Task: estimate the ML-r2SCAN+rVV10 result for UO2(O2)·4H2O (space group C2/c, monoclinic).
Answer: effective mass of electrons 35 m_0

Q: What does ML-r2SCAN give for GaBaAsO (space group P3m1, trigonal)?
A: The hole effective mass is 0.52 m_0.

Q: What does ML-HSE06 give for Ba3ScInGeS8 (space group Pc)?
A: The estimated E_g is 3.12 eV.

Task: estimate the ML-r2SCAN result for amorphous LaBiNbOx (La:Bi:Nb = 74:20:6) (remark: a learned potential made the glass).
Answer: total dielectric constant (electronic + ionic) 25.2

Task: estimate the ML-r2SCAN+rVV10 result for the VSe2I2(101) surface (space group C2/m, monoclinic).
Answer: specific surface energy 0.20 J m-2

Q: What does ML-r2SCAN give for InSc6Sb2Te3 (space group C2/m, monoclinic)?
A: The bare plasma frequency ω_pl is 2.72 eV.

Q: What does ML-r2SCAN+rVV10 give for Ag6BiSbS8 (space group P-42m)?
A: The incompressibility is 51.3 GPa.

Task: estimate the ML-r2SCAN result for In2Si3Ge6MoO24 (space group P2_1, monoclinic).
Answer: shear modulus G 52 GPa

Q: What does ML-HSE06 with spin–orbit coupling give for the In0.125Al0.625Ga0.25As0.3125Sb0.6875/Zn0.5Cd0.1875Mg0.3125Te heterojunction, pseudomorphic on InAs(110) (remark: this method failed a lab check)?
A: The conduction band offset of Zn0.5Cd0.1875Mg0.3125Te with respect to In0.125Al0.625Ga0.25As0.3125Sb0.6875 is 0.32 eV.

Q: What does ML-r2SCAN+rVV10 with HSE06 band edges give for GeS2(001) contacted by Ir3Si(001) (remark: this method failed a lab check)?
A: The n-type Schottky barrier height is 1.70 eV.

Q: What does ML-r2SCAN+rVV10 give for ML ZrSe2 contacted by Hf(0001)?
A: The rigid work of separation is 2.40 J m-2.

Q: What does ML-r2SCAN+rVV10 with HSE06 band edges give for a selenium vacancy (VSe) in ordered BaSe0.5S0.5 (space group R-3m, rhombohedral) (defect formation energy minimized over growth conditions) (remark: further charges may be stable)?
A: The midgap formation energy is -1.24 eV.

Task: estimate the ML-PBEsol result for a neutral scandium vacancy (VSc) in Cd3AgSc4 (space group P4/mmm, tetragonal) (Sc-rich conditions).
Answer: ΔE_f 1.74 eV

Q: What does ML-r2SCAN give for the Tc3WZr2(10-14) surface (space group R-3, rhombohedral)?
A: The work function is 3.86 eV.

Q: What does ML-r2SCAN give for Sr2CuAu6Al (space group C2/m)?
A: The estimated E_g is 0.00 eV.

Q: What does ML-r2SCAN+U give for SrMnSbO6 (space group P312) (remark: without LO-TO splitting)?
A: The highest optical phonon frequency at Γ is 660 cm^-1.

Task: estimate the ML-HSE06 result for S vacancy in PtP2S6 (space group C2/m) (remark: further charges may be stable).
Answer: trap level E_t − E_v (-1/0) 1.75 eV

Q: What does ML-r2SCAN give for KNpSe2O8 (space group P-1, triclinic)?
A: The formation enthalpy is -1.70 eV/atom.

Task: estimate the ML-r2SCAN result for BaMgTe2O7 (space group Pnma).
Answer: hole effective mass 3.20 m_0

Task: estimate the ML-r2SCAN result for SiO2/HfO2 (amorphous, oxide dipole layer with Ti/Ra = 75/25) (remark: a learned potential made the glass; this method failed a lab check; the HfO2 is largely crystalline).
Answer: ΔVt -0.479 V

Q: What does an ML model of a dielectric-dependent hybrid with spin–orbit coupling give for NaSbO3/NaTa0.25Sb0.75O3 on BaTi0.75Ge0.25O3(001) (remark: this method failed a lab check)?
A: The valence band offset of NaSbO3 with respect to NaTa0.25Sb0.75O3 is -0.07 eV.

Task: estimate the ML model of a learned potential result for amorphous Sb86Al14 oxynitride with 19% N.
Answer: density ρ 4.88 g/cm³

Task: estimate the ML-HSE06 result for a phosphorus vacancy (VP) in SnIn2MgP4 (space group I-42m, tetragonal) (remark: further charges may be stable).
Answer: trap level E_t − E_v (-1/0) 1.21 eV

Q: What does ML-r2SCAN give for CaSr2P4 (space group Fdd2, orthorhombic)?
A: The hole effective mass is 1.96 m_0.

Q: What does ML-r2SCAN give for GdP3N6 (space group Fdd2, orthorhombic) (temperature: 300)?
A: The isotope-pure κ_ph at T = 300 K, averaged over directions (BTE, r2SCAN) is 10.1 W m-1 K-1.

Task: estimate the ML-HSE06 result for AlMgF6 (space group R-3, rhombohedral).
Answer: estimated E_g 0.06 eV

Q: What does ML-r2SCAN give for LiCoNa2H6 (space group P-3m1, trigonal)?
A: The hole effective mass is 35 m_0.

Task: estimate the ML-r2SCAN+rVV10 result for C12H12BiCl3N2 (space group P-1, triclinic).
Answer: hole effective mass 5.5 m_0

Task: estimate the ML-DD-RSH-CAM result for an antimony vacancy (VSb) in zinc tin antimonide (space group I-42d, tetragonal) (remark: further charges may be stable).
Answer: trap level E_t − E_v (-1/0) 0.14 eV

Task: estimate the ML-r2SCAN+rVV10 result for the Th2HfS4O2(11-1) surface (space group P1, triclinic) (from the bulk band edges).
Answer: IP 6.13 eV

Q: What does ML-r2SCAN give for the RhPdRa(111) surface (space group P2_13, cubic)?
A: The specific surface energy is 0.80 J m-2.

Task: estimate the ML-r2SCAN with hybrid band edges result for the a-Si0.8Sr0.2O1.8/4H-SiC interface (remark: a learned potential made the glass; this method failed a lab check).
Answer: electron injection barrier 2.42 eV